Machine-learning estimates, not calculations

Crystal, Space group, System, Theory, Remark, Transition level above valence band (+5/+3) [eV]
theta-aluminium oxide, C2/m, Ga_O-Y_Al, ML-DFT-HSE06, shallow levels aren't counted, 1.18